Source of all values: a machine-learned model estimating the named method's output, not calculations or measurements. Some random noise has been added.

For reference, the surrogate HSE overall cluster binding energy (all species neutral, positive when more stable than the fully separated parts) for the S2Ge2V cluster in diamond cubic silicon is 6.49 eV.
This section concerns interstitial scandium at the interface that SiGe(100) forms with Ag (remark: an idealized interface), whose segregation energy per atom (most stable interface position minus a position inside the semiconductor) in surrogate r²SCAN is about -2.32 eV.
For the segregation energy per dopant atom of TiIr on Si(110) with an extra niobium atom between lattice sites at the interface (remark: an idealized interface), surrogate r²SCAN yields -1.62 eV.
Turning to substitutional P on the S site neighboring an Ag interstitial defect (P<sub>S</sub>–Ag<sub>i</sub>) in cubic SZn, the surrogate HSE binding energy (positive if they attract) (between neutral defects) amounts to 3.43 eV.
For the interface between Ag(111) and Si₂N₂O(010) containing 8.1 fluorine atoms per square nanometre (remark: this method failed its lab check), the relaxed work of separation at the surrogate r2SCAN+rVV10 level of theory is about 1.65 J/m².
The surrogate HSE result for the E_bind for neutral defects (positive = bound) of nickel incorporated on the silicon sublattice neighboring a hydrogen interstitial defect in zincblende Si0.5Ge0.5 (ordered alloy) is 1.8 eV.
Using surrogate HSE, we find that the binding energy of the complex for neutral pair from neutral constituents (positive means attraction) for interstitial H next to interstitial Ni in rutile SnO2 (P42/mnm) is about 0.5 eV.
In this work, the binding energy E<sub>b</sub> for neutral defects (> 0 is attractive) for H on C's site next to interstitial Ni in 3C-SiC (F-43m) at the surrogate HSE level is 4.5 eV.
[surrogate r²SCAN] The segregation energy for one tellurium atom in place of a host Si atom at the interface that Si(100) forms with a-Al₂Hf₂O₇ (remark: an idealized interface; a learned potential made the glass) is -0.8 eV.
